According to ML-r2SCAN+rVV10, AgK2SbBr6 in P21/c has a ΔHf of -1.18 eV atom⁻¹.
According to ML-r2SCAN, BaBiCoTiS6 in P4mm has a ΔHf of -1.09 eV atom⁻¹.
According to ML-r2SCAN+U and HSE06, Cs2TlV3F12 in P-1 has a high-frequency dielectric constant of 2.44.
According to an ML model of a learned potential, amorphous Al2O3-Sc2O3-SiO2 (22.1 mol% Sc2O3 and 7.7 mol% SiO2, balance Al2O3) has a mass density (ρ) of 3.13 g/cm³.
According to ML-HSE06, Li-site Fe (Fe_Li) in Li2Pt(IO3)6 in P3 (remark: further charges may be stable) has a (-1/0) thermodynamic transition level above the valence band edge of 3.06 eV.
According to ML-r2SCAN+rVV10, 2L-YSI (remark: this method failed a lab check) has a work of separation of 0.196 J m-2.
At the ML-r2SCAN+rVV10 level, Ti4Mn2Ge3O15 in Cmcm shows a predicted electronic band gap of 0.91 eV.
According to ML-HSE06, Y2GeAt2(01-12) in R-3m (from the bulk band edges) has an ionization potential (IP) of 4.63 eV.
According to ML-HSE06 on a learned potential's paths, Tl diffusing interstitially in Tl3NbS4 in I-43m (ion charge: 1, path: the easiest) has a diffusion barrier of 0.05 eV.
According to ML-r2SCAN, Al2O(PO4)2 in P-1 has a CBM effective mass of 7.4 m0.
According to ML-r2SCAN+rVV10, 2L-SiSb2S4 (remark: this method failed a lab check) has a work of separation of 0.282 J m-2.
According to ML-r2SCAN on a learned potential's paths, Zr vacancy hopping in Zr2C (dizirconium carbide) in P-3m1 (path: the easiest) has a diffusion barrier of 2.11 eV.
At the ML-r2SCAN+rVV10 with HSE06 band edges level, N on S's site in InS in R3m (in the growth that favours it most) (remark: further charges may be stable) shows an E_form (EF at midgap) of 2.39 eV.
At the ML-r2SCAN, over all directions level, ZnAl4As4Se in Pmn21 shows a CBM effective mass of 0.37 m0.
At the ML-r2SCAN+rVV10 with HSE06 band edges level, a LiGa(100) contact on InGaP2(112) [zincblende (110)] (remark: this method failed a lab check) shows an n-type SBH of 0.84 eV.
According to ML-r2SCAN, ScGaAl in P63/mmc has a bulk elastic modulus of 88 GPa.